Surrogate-model predictions

formula & symmetry & case & theory & remark & result \\
\hline
zinc-blende ZnSe & F-43m & complex of a single Se atom replacing Zn and Si occupying one Zn site at nearest-neighbour separation & surrogate HSE06 & shallow levels aren't counted & thermodynamic +2/+1 level above the valence band 1.4 eV \\
cubic BAs & F-43m & substitutional N on the As sublattice paired with a Cr_i interstitial & ML-estimated HSE06 & - & binding energy (Fermi level at the valence band's top) 0.61 eV \\